1. cubic LiZn (100)/orthorhombic Pd3Te2 (021) stack: ML-r²SCAN+rVV10 contact potential -1.59 eV